Machine-learning estimates, not calculations

hexagonal CdS(0001)A covered by AlAs(111)A / ML-r2SCAN+rVV10 / ideal work of separation (W_sep) 1.35 J/m²
Pm-3m Pd3Sn(100) on P63/mmc PdTe(10-10) / ML-r2SCAN+rVV10 / ideal work of separation (W_sep) 2.21 J/m²
Pb(100) covered by TaC(100) / ML-r2SCAN+rVV10 / ideal work of separation (W_sep) 1.03 J/m²
Pm-3n Mo3Ga(100) on P4/mbm Nb3B2(100) / ML-r2SCAN+rVV10 / ideal work of separation (W_sep) 5.01 J/m²
Ag(001) on LiTaO3(11−20) (lithium niobate structure) / ML-r2SCAN+rVV10 (remark: this method failed a lab check: a work of adhesion's change between two substrates) / separation work 0.77 J/m²
Ta3N5(001) covered by Al(100) / ML-r2SCAN+rVV10 (remark: this method failed a lab check: work of separation) / ideal work of separation (W_sep) 1.6 J/m²
BaAl2O4(0001) covered by Ti2AlN(0001) / ML-r2SCAN+rVV10 (remark: this method failed a lab check: work of separation) / ideal work of separation (W_sep) 2.44 J/m²
CaCO3(10-14) covered by SrCaSi(001) / ML-r2SCAN+rVV10 / ideal work of separation (W_sep) 0.86 J/m²
Pb(110) covered by TaNi3(100) / ML-r2SCAN+rVV10 / ideal work of separation (W_sep) 2.28 J/m²
tetragonal BaTiO3(210) covered by FeCo(110) / ML-r2SCAN+rVV10 (remark: this method failed a lab check: work of separation) / ideal work of separation (W_sep) 1.77 J/m²
Cmcm ScGe2(021) on Fddd Ag2SO4(011) / ML-r2SCAN+rVV10 (remark: this method failed a lab check: work of separation) / ideal work of separation (W_sep) 1.38 J/m²
Al(001)/B-terminated YB2(0001) / ML-r2SCAN+rVV10 (remark: this method has passed no lab check, and failed one on pairs that react) / separation work 4.02 J/m²